KThP3O10 in P212121, orthorhombic by an ML model of an optimally tuned hybrid with spin-orbit coupling => predicted E_gap 9.43 eV
LuPoO3 in R-3, rhombohedral, vacancy-mediated lutetium self-diffusion, ion charge: 1, path: the easiest by ML-HSE06 on a learned potential's paths => migration barrier Em 2.42 eV
Pb(001) bonded to ZnTiO3(0001) by ML-r2SCAN+rVV10 (remark: this method failed a lab check) => W_sep 0.61 J m⁻²
Sr3CaO4 in Pm-3m, (211) surface by ML-r2SCAN => surface energy 0.95 J m⁻²
film of cubic Fe(100) on cubic PbSe(100) by ML-r2SCAN+rVV10 (remark: this method failed a lab check) => W_sep 1.66 J m⁻²
Ca(NH3)2Cl2 in Imma by ML-r2SCAN+rVV10 => enthalpy of formation -1.06 eV atom⁻¹
Cr2TaS4(311) slab in Fd-3m, cubic by ML-r2SCAN => E_vac − EF 4.67 eV
amorphous Sb71Ti16Zr8Ta5 oxide by ML-r2SCAN+rVV10 (remark: a learned potential made the glass) => Young's modulus of elasticity 89 GPa